Surrogate-model predictions

Crystal & Functional & Remark & Result \\
\hline
LaS(100)/TlI(111) interface & ML-predicted r²SCAN+rVV10 & this method failed a lab check: work of separation & interface separation energy 0.68 J m⁻² \\
Nb(100)/CoSi(100) interface & ML-predicted r²SCAN+rVV10 & - & interface separation energy 4.02 J m⁻² \\
Na(110) on V-ended V3Si(111) (A15 structure) & ML-predicted r²SCAN+rVV10 & this method has passed no lab check, and failed one on pairs that react & work of interfacial separation per unit area 1.3 J m⁻² \\
Cu(110)/FeSn(10-10) interface & ML-predicted r²SCAN+rVV10 & - & interface separation energy 2.43 J m⁻² \\